Machine-learning estimates, not calculations

According to ML-predicted r2SCAN+rVV10, the scandium(0001)/V-terminated trivanadium silicide (111) interface (remark: this method has passed no lab check, and failed one on pairs that react) has a work of separation of 3.63 J/m².

According to ML-predicted r2SCAN+rVV10, Sr(111) on Nb2C(0001) (anti-CdI2 structure) (remark: this method has passed no lab check, and failed one on pairs that react) has a work of separation of 2 J/m².

According to ML-predicted r2SCAN+rVV10, HgCdTe2(100) (P-4m2) [zincblende (110)] deposited on strontium stannate (001) (Pnma) has a work of separation of 0.72 J/m².

At the ML-predicted r2SCAN+rVV10 level, yttrium monoselenide (100) (Fm-3m) deposited on InGaP2(112) (P-4m2) [zincblende (110)] (remark: this method failed a lab check: work of separation) shows a work of separation of 1.19 J/m².

According to ML-predicted r2SCAN+rVV10, Pm-3m PrMg(100) on Pnma BaI2(100) (remark: this method failed a lab check: work of separation) has a work of separation of 0.74 J/m².

At the ML-predicted r2SCAN+rVV10 level, tungsten(110) (Im-3m) deposited on BaMg2Bi2(10-11) (P-3m1) (remark: this method failed a lab check: work of separation) shows a work of separation of 1.6 J/m².

At the ML-predicted r2SCAN+rVV10 level, I4/mcm Mo2B(101) on Cmcm TiSi2(021) shows a work of separation of 4.36 J/m².

According to ML-predicted r2SCAN+rVV10, germanium dioxide (101) (P42/mnm) deposited on rubidium hydride (100) (Fm-3m) has a work of separation of 0.63 J/m².

At the ML-predicted r2SCAN+rVV10 level, Zr5Al3C(10-10) (P63/mcm) deposited on Nb2Se3(10-1) (P21/m) shows a work of separation of 1.52 J/m².

At the ML-predicted r2SCAN+rVV10 level, FeNi3(110) (Pm-3m) deposited on NbPd3(101) (I4/mmm) shows a work of separation of 5.3 J/m².

According to ML-predicted r2SCAN+rVV10, nickel(110) (Fm-3m) deposited on Ti5Te4(100) (I4/m) has a work of separation of 2 J/m².

At the ML-predicted r2SCAN+rVV10 level, niobium-tin(111) (Pm-3n) deposited on titanium digermanide (010) (Fddd) shows a work of separation of 3.25 J/m².

At the ML-predicted r2SCAN+rVV10 level, dysprosium dihydride (110) (Fm-3m) deposited on VRh3(100) (Pm-3m) shows a work of separation of 2.87 J/m².

At the ML-predicted r2SCAN+rVV10 level, gold(100) (Fm-3m) deposited on tantalum digermanide (10-11) (P6222) shows a work of separation of 2.54 J/m².

According to ML-predicted r2SCAN+rVV10, Pbcn W2C(010) on P63/mmc Mg(0001) has a work of separation of 3.03 J/m².

According to ML-predicted r2SCAN+rVV10, Sb(0001) on CaZrO3(001) (orthorhombic perovskite structure) (remark: this method failed a lab check: a work of adhesion's change between two substrates) has a work of separation of 0.36 J/m².

According to ML-predicted r2SCAN+rVV10, V3B4(001) (Immm) deposited on tungsten diboride (10-12) (P63/mmc) has a work of separation of 4.88 J/m².

At the ML-predicted r2SCAN+rVV10 level, P4/mbm Ta3B2(110) on Pbam Ca2SnO4(010) (remark: this method failed a lab check: work of separation) shows a work of separation of 3.71 J/m².

At the ML-predicted r2SCAN+rVV10 level, Pnma PbBr2(001) on I4/mcm TlInSe2(100) shows a work of separation of 0.3 J/m².

At the ML-predicted r2SCAN+rVV10 level, sodium antimonide (0001) (P63/mmc) deposited on gallium nitride (10-10) (P63mc) shows a work of separation of 0.91 J/m².

According to ML-predicted r2SCAN+rVV10, I4/mmm ZrH2(101) on Pm-3m Ti3AlC(111) has a work of separation of 3.33 J/m².

According to ML-predicted r2SCAN+rVV10, tellurium dioxide (110) (P41212) deposited on erbium oxyselenide (0001) (P-3m1) has a work of separation of 0.78 J/m².

According to ML-predicted r2SCAN+rVV10, Nb6C5(11-1) (C2/m) deposited on tantalum(110) (Im-3m) has a work of separation of 4.45 J/m².

At the ML-predicted r2SCAN+rVV10 level, Pnnm CrB4(101) on Pbam Ru5Si3(110) shows a work of separation of 4.22 J/m².